Estimates, from a fitted model

Columns: ML-estimated C12 [GPa]; ML-estimated highest optical phonon frequency [cm-1]
Zr0.58Y0.42O1.893, 103, 791
CsI0.6Cl0.4, 8.3, 96.8
LaCl2, 21.9, 242
EuSO4, 56, 1080
Rh0.97Au0.03, 186, 241
K2PdI0.12Br3.88, 5.0, 252
MgO2, 81, 889
Hf0.9Y0.1O1.909, 146, 765
KRb2CdReF9, 27.5, 579
Cr2GeO4, 80, 722
ScI3, 7.9, 248
Pd0.25S0.75, 21.1, 488
Sr2As4Pd, 42.0, 223
Nb0.2Ta1.8C0.92, 156, 665
CrPtMg (space group Fm-3m), 86, 292
MgP2, 38.1, 480